compound, space group, theory, energy of formation [eV per atom]
Ti2PdZn2 intermetallic, #63, ML-DFT-r2SCAN, -0.35
lutetium bismuth oxide (LuBiO4), #141, ML-DFT-HSE06, -1.83